Machine-learning estimates, not calculations

{"formula": "diamond (C)", "case": "single O interstitial immediately neighbouring a single Al atom replacing C", "xc": "ML-estimated HSE06", "remark": "shallow levels aren't counted", "+1/0 level, VBM-referenced [eV]": 1.25}
{"formula": "β-Ga2O3", "case": "nearest-neighbor pair of Sr at a Ga site and a Li atom occupying a Ga site", "xc": "ML-predicted HSE06", "remark": "shallow levels aren't counted", "energy of the -1/-2 transition above the valence band top [eV]": 2.37}
{"formula": "wurtzite GaN", "case": "complex of Mo at a Ga site and an extra, interstitial O atom", "xc": "ML-estimated HSE06", "remark": "shallow levels aren't counted", "location of ε(+1/0) above the valence band edge [eV]": 1.98}
{"formula": "rhombohedral LaAlO3", "case": "Mn on the La site paired with a P_O substitution", "xc": "estimated HSE06", "remark": "shallow levels aren't counted", "position of the -2/-3 level above the VBM [eV]": 5.05}
{"formula": "tungstenite (WS2)", "sg": "P63/mmc", "case": "single Ga atom replacing W in the first coordination shell of In substituting for W", "xc": "ML-estimated HSE06", "remark": "shallow levels aren't counted", "energy of the -2/-3 transition above the valence band top [eV]": 1.11}
{"formula": "4H-SiC", "case": "Sn in place of one C atom beside Mg replacing a Si atom", "xc": "ML-estimated HSE06", "remark": "shallow levels aren't counted", "+2/+1 level, VBM-referenced [eV]": 0.38}
{"formula": "BN", "sg": "F-43m", "case": "Y on the B site beside S at a N site", "xc": "surrogate HSE06", "remark": "shallow levels aren't counted", "ε(+1/0) referenced to the valence band edge [eV]": 5.49}
{"formula": "monoclinic HfO2", "case": "nearest-neighbour configuration of the Li_i defect and an extra C atom between lattice sites", "xc": "ML-predicted HSE06", "remark": "shallow levels aren't counted", "E(+5/+3) − E_VBM [eV]": 2.63}
{"formula": "β-Si3N4", "sg": "P63/m", "case": "Ga occupying one Si site in the first coordination shell of In occupying one Si site", "xc": "estimated HSE06", "remark": "shallow levels aren't counted", "ε(0/-1) − E_V [eV]": 0.62}
{"formula": "2H-MoS2", "case": "Mo vacancy paired with a single Hf atom replacing Mo at nearest-neighbour distance", "xc": "ML-estimated HSE06", "remark": "shallow levels aren't counted", "-2/-3 level, VBM-referenced [eV]": 1.23}
{"formula": "cubic Sc2O3", "sg": "Ia-3", "case": "single Zr atom replacing Sc directly beside the N_i defect", "xc": "ML-HSE06", "remark": "shallow levels aren't counted", "ε(-1/-2) above the valence band maximum [eV]": 4.19}
{"formula": "germanium", "case": "Mg-on-Ge substitution and an extra O atom between lattice sites on neighbouring sites", "xc": "surrogate HSE06", "remark": "shallow levels aren't counted", "0/-2 level, VBM-referenced [eV]": 0.1}